| crystal | space group | system | theory | barrier height for migration [eV] |
|---|---|---|---|---|
| Hf$_{8}$SnSi$_{7}$ | #2 | silicon diffusion via vacancies, path: the easiest | ML-r2SCAN on a learned potential's paths | 1.16 |
| MgBeB4C4 | Cm | C migration by the vacancy mechanism, path: the easiest | ML-r2SCAN on a learned potential's paths | 2.31 |
| Ca₂AuN | R3̄m | interstitial Au (Auᵢ) diffusion, ion charge: 2, path: the easiest | ML-r2SCAN on a learned potential's paths | 0.39 |
| Ba5SrO6 | C2/m | O migration by the vacancy mechanism, charge: -2, path: the easiest | ML-HSE06 on a learned potential's paths | 0.80 |
| HgS | P63mc | Hg migration by the vacancy mechanism, charge: 2, path: the easiest | ML-r2SCAN on a learned potential's paths | 0.65 |
| alpha-zinc borate phosphate | - | zinc diffusion via vacancies, ion charge: 2, path: the easiest | ML-r2SCAN on a learned potential's paths | 0.69 |
| GaTaO$_{4}$ (gallium tantalate) | #60 | oxygen diffusion via vacancies, ion charge: -2, path: the easiest | ML-r2SCAN on a learned potential's paths | 1.35 |
| LiPt$_{2}$Al$_{4}$ | #123 | platinum diffusion via vacancies, path: the easiest | ML-r2SCAN on a learned potential's paths | 2.46 |
| BaPr2MnS5 | I4/mcm | Pr migration by the vacancy mechanism, charge: 2, path: the easiest | ML-HSE06 on a learned potential's paths | 1.72 |
| Ca$_{4}$SiTe$_{2}$ | #62 | silicon diffusion via vacancies, ion charge: 1, path: the easiest | ML-r2SCAN+rVV10 on a learned potential's paths | 1.91 |
| GeSi$_{3}$ | #115 | silicon diffusion via vacancies, path: the easiest | ML-HSE06 on a learned potential's paths | 0.48 |
| Ca$_{2}$Ir$_{2}$Al | #15 | calcium hopping between interstitial positions, path: the easiest | ML-r2SCAN on a learned potential's paths | 0.37 |
| C$_{7}$H$_{12}$N$_{4}$O$_{5}$ | #4 | oxygen diffusion via vacancies, ion charge: -2, path: the easiest | ML-r2SCAN+U on a learned potential's paths | 0.97 |
| ScZr8Bi | Cmmm | Sc migration by the interstitial mechanism, path: the easiest | ML-r2SCAN+rVV10 on a learned potential's paths | 0.38 |
| Ca$_{7}$Co$_{36}$Ni$_{2}$As$_{23}$ | #38 | calcium diffusion via vacancies, path: the easiest | ML-r2SCAN on a learned potential's paths | 1.75 |
| Na$_{2}$BaW$_{2}$O$_{8}$ | #148 | sodium diffusion via vacancies, ion charge: 1, path: the easiest | ML-HSE06 on a learned potential's paths | 0.67 |
| Cu3VO4 | P-3m1 | Cu migration by the vacancy mechanism, charge: 1, path: the easiest | ML-r2SCAN on a learned potential's paths | 0.26 |
| SrCuGa$_{3}$ | #107 | gallium diffusion via vacancies, path: the easiest | ML-r2SCAN on a learned potential's paths | 0.64 |
| SmHf21Ti3GeO49 | R-3m | Sm migration by the vacancy mechanism, charge: 2, path: the easiest | ML-r2SCAN on a learned potential's paths | 3.46 |
| ZrOsB4 | Pbam | Os migration by the vacancy mechanism, path: the easiest | ML-r2SCAN on a learned potential's paths | 4.10 |
| Y$_{3}$ScS$_{6}$ | #146 | yttrium hopping between interstitial positions, ion charge: 2, path: the easiest | ML-r2SCAN+rVV10 on a learned potential's paths | 1.87 |
| Mo3Ge | Pm-3n | Mo migration by the vacancy mechanism, path: the easiest | ML-r2SCAN on a learned potential's paths | 1.64 |
| Ga$_{2}$O$_{3}$ (gallium(III) oxide) | #167 | oxygen diffusion via vacancies, ion charge: -2, path: the easiest | ML-r2SCAN on a learned potential's paths | 1.43 |
| Tl$_{4}$O(CO$_{3}$) | #11 | carbon hopping between interstitial positions, ion charge: 2, path: the easiest | ML-r2SCAN on a learned potential's paths | 0.77 |